Compound  Functional  Remark  Result
interface of Sn0.125Ge0.875 with Ge0.40625Si0.59375 grown on Ge(110)  ML-HSE06 + SOC  this method failed a lab check  band offset CBM(Si0.59375Ge0.40625) − CBM(Ge0.875Sn0.125) -0.02 eV
interface of In0.5625Al0.25Ga0.1875As with AlSb grown on GaSb(001)  ML-HSE06 + SOC  this method failed a lab check  band offset CBM(AlSb) − CBM(In0.5625Al0.25Ga0.1875As) 1.09 eV
interface of ZnSe0.4375S0.5625 with ZnS grown on Si0.5Ge0.5(001)  ML-HSE06 + SOC  this method failed a lab check  band offset CBM(ZnS) − CBM(ZnS0.5625Se0.4375) 0.05 eV
interface of In0.3125Ga0.6875P0.875Sb0.125 with AlAs grown on Al0.0625Ga0.9375P(110)  ML-HSE06 + SOC  this method failed a lab check  band offset CBM(AlAs) − CBM(In0.3125Ga0.6875P0.875Sb0.125) -0.23 eV
interface of In0.25Ga0.75As0.0625Sb0.9375 with In0.4375Al0.5625As0.5Sb0.5 grown on InP(110)  ML-HSE06 + SOC  this method failed a lab check  band offset CBM(In0.4375Al0.5625As0.5Sb0.5) − CBM(In0.25Ga0.75As0.0625Sb0.9375) 0.19 eV
Al0.25Ga0.75N/In0.25Al0.75N on GaN(0001)  ML-HSE06 + SOC  this method failed a lab check  band offset CBM(In0.25Al0.75N) − CBM(Al0.25Ga0.75N) -0.22 eV
interface of In0.1875Ga0.8125As0.75P0.25 with AlSb grown on GaAs(001)  ML-HSE06 + SOC  this method failed a lab check  band offset CBM(AlSb) − CBM(In0.1875Ga0.8125As0.75P0.25) 0.05 eV
interface of Ga0.1875Al0.8125As with Al0.3125Ga0.6875As0.875P0.125 grown on In0.75Al0.25As(001)  ML-HSE06 + SOC  this method failed a lab check  band offset CBM(Al0.3125Ga0.6875As0.875P0.125) − CBM(Al0.8125Ga0.1875As) -0.16 eV
interface of Hg0.125Zn0.875S0.5625Te0.4375 with AlP0.5625As0.4375 grown on In0.25Ga0.75As(001)  ML-HSE06 + SOC  this method failed a lab check  band offset CBM(AlAs0.4375P0.5625) − CBM(Hg0.125Zn0.875S0.5625Te0.4375) -0.15 eV
interface of Al0.5625In0.4375As with Al0.75In0.25As grown on In0.375Al0.625As(001)  ML-HSE06 + SOC  this method failed a lab check  band offset CBM(In0.25Al0.75As) − CBM(In0.4375Al0.5625As) 0.19 eV
interface of Ga0.4375Al0.5625As with Al0.75Ga0.25As0.75Sb0.25 grown on GaAs(001)  ML-HSE06 + SOC  this method failed a lab check  band offset CBM(Al0.75Ga0.25As0.75Sb0.25) − CBM(Al0.5625Ga0.4375As) -0.17 eV
interface of In0.0625Al0.0625Ga0.875Sb with GaSb0.8125As0.1875 grown on AlAs0.25Sb0.75(001)  ML-HSE06 + SOC  this method failed a lab check  band offset CBM(GaAs0.1875Sb0.8125) − CBM(In0.0625Al0.0625Ga0.875Sb) -0.23 eV
interface of In0.0625Al0.9375As0.6875P0.3125 with Mg0.9375Hg0.0625S grown on GaAs(001)  ML-HSE06 + SOC  this method failed a lab check  band offset CBM(Hg0.0625Mg0.9375S) − CBM(In0.0625Al0.9375As0.6875P0.3125) -0.02 eV
In0.375Ga0.625Sb/GaAs0.6875Sb0.3125 on InP(110)  ML-HSE06 + SOC  this method failed a lab check  band offset CBM(GaAs0.6875Sb0.3125) − CBM(In0.375Ga0.625Sb) -0.25 eV
interface of In0.5Ga0.5As0.25P0.75 with In0.75Al0.125Ga0.125As grown on ZnSe(001)  ML-HSE06 + SOC  this method failed a lab check  band offset CBM(In0.75Al0.125Ga0.125As) − CBM(In0.5Ga0.5As0.25P0.75) -0.43 eV
interface of Ga0.4375In0.5625As with Mg0.4375Hg0.5625S grown on ZnTe(001)  ML-HSE06 + SOC  this method failed a lab check  band offset CBM(Hg0.5625Mg0.4375S) − CBM(In0.5625Ga0.4375As) 0.14 eV
In0.875Ga0.125As/GaP0.3125Sb0.6875 on InAs(001)  ML-HSE06 + SOC  this method failed a lab check  band offset CBM(GaP0.3125Sb0.6875) − CBM(In0.875Ga0.125As) 0.67 eV
interface of MgTe0.8125Se0.1875 with MgTe grown on Zn0.5Cd0.5Te(001)  ML-HSE06 + SOC  this method failed a lab check  band offset CBM(MgTe) − CBM(MgSe0.1875Te0.8125) 0.22 eV
interface of AlSb0.9375P0.0625 with AlSb grown on GaSb(001)  ML-HSE06 + SOC  this method failed a lab check  band offset CBM(AlSb) − CBM(AlP0.0625Sb0.9375) 0.04 eV
interface of Al0.625Ga0.375As0.375P0.625 with GaP0.625As0.375 grown on In0.375Al0.625As0.375P0.625(110)  ML-HSE06 + SOC  this method failed a lab check  band offset CBM(GaAs0.375P0.625) − CBM(Al0.625Ga0.375As0.375P0.625) 0.00 eV
interface of Al0.875In0.125N with Ga0.3125Al0.6875N grown on GaN(10−10)  ML-HSE06 + SOC  this method failed a lab check  band offset CBM(Al0.6875Ga0.3125N) − CBM(In0.125Al0.875N) 0.19 eV
interface of Si0.40625Ge0.5Sn0.09375 with Zn0.125Mg0.875S0.875Se0.125 grown on GaAs(110)  ML-HSE06 + SOC  this method failed a lab check  band offset CBM(Zn0.125Mg0.875S0.875Se0.125) − CBM(Si0.40625Ge0.5Sn0.09375) 0.46 eV
CdS/ZnSe0.3125Te0.6875 on InP(001)  ML-HSE06 + SOC  this method failed a lab check  band offset CBM(ZnSe0.3125Te0.6875) − CBM(CdS) 1.03 eV
GaAs0.5625Sb0.4375/GaAs on InP(001)  ML-HSE06 + SOC  this method failed a lab check  band offset CBM(GaAs) − CBM(GaAs0.5625Sb0.4375) -0.19 eV